Estimates for ideal, clean interfaces

ML-estimated r2SCAN+rVV10 run on tin(101)/rhodium monotelluride (10-10) stack finished: work of separation = 1.26 J/m²
ML-estimated r2SCAN+rVV10 run on Fm-3m BaS(100) on Pbca HfO2(001) finished: work of separation = 0.95 J/m²
ML-estimated r2SCAN+rVV10 run on vanadium aluminum carbide (10-10)/zinc tungstate (110) stack (remark: this method failed a lab check: work of separation) finished: work of separation = 2.06 J/m²
ML-estimated r2SCAN+rVV10 run on Pm-3m YbIn(110) on P6322 BaAl2O4(0001) (remark: this method failed a lab check: work of separation) finished: work of separation = 1.78 J/m²
ML-estimated r2SCAN+rVV10 run on LuRh2(111)/molybdenum diphosphide (010) stack finished: work of separation = 3.47 J/m²
ML-estimated r2SCAN+rVV10 run on HoTl(111)/vanadium phosphide (10-10) stack finished: work of separation = 2.24 J/m²
ML-estimated r2SCAN+rVV10 run on LaPb3(111)/Co2AlSi2(0001) stack finished: work of separation = 1.74 J/m²
ML-estimated r2SCAN+rVV10 run on pentaniobium trisilicide (100)/β-Co(100) stack finished: work of separation = 4.69 J/m²
ML-estimated r2SCAN+rVV10 run on interface between titanium aluminide (101) and silicon carbide (11−20) (4H structure) (remark: this method failed its lab check) finished: work of separation = 3.57 J/m²
ML-estimated r2SCAN+rVV10 run on Pm-3m MgAu(100) on F-43m BP(110) (remark: this method failed a lab check: work of separation) finished: work of separation = 1.78 J/m²
ML-estimated r2SCAN+rVV10 run on hexagonal cobalt(10-11)/gallium antimonide (110) stack (remark: this method failed a lab check: work of separation) finished: work of separation = 2.13 J/m²
ML-estimated r2SCAN+rVV10 run on scandium fluoride (110)/silver aluminate (10-10) stack finished: work of separation = 0.69 J/m²